Surrogate-model predictions

Calculations on a film of BaCu2O2(001) on VFeSb(110) with ML-r²SCAN+rVV10 yield a separation work of 1.63 J/m^2.
Calculations on a film of TiGe2(010) on cubic C(111) with ML-r²SCAN+rVV10 (remark: this method failed a lab check: work of separation) yield a separation work of 4.54 J/m^2.
Calculations on a film of ScAl3(111) on AlF3(10-11) with ML-r²SCAN+rVV10 (remark: this method failed a lab check: work of separation) yield a separation work of 0.71 J/m^2.
With ML-r²SCAN+rVV10, we obtain for a film of Co2MnAl(100) on ZnSb(100) (remark: this method failed a lab check: work of separation) a separation work of 2.31 J/m^2.
With ML-r²SCAN+rVV10, we obtain for Pm-3m MgAg(100) on I41/amd Mo2N(001) a separation work of 2.17 J/m^2.
With ML-r²SCAN+rVV10, we obtain for Im-3m Nb(100) on P4/nbm BaAl2Te4(100) (remark: this method failed a lab check: work of separation) a separation work of 1.91 J/m^2.
With ML-r²SCAN+rVV10, we obtain for F-43m GaAs(111)B on Pnma BaCu2S2(101) a separation work of 0.96 J/m^2.
Calculations on a film of CoGa(111) on BaNb4O6(001) with ML-r²SCAN+rVV10 yield a separation work of 1.97 J/m^2.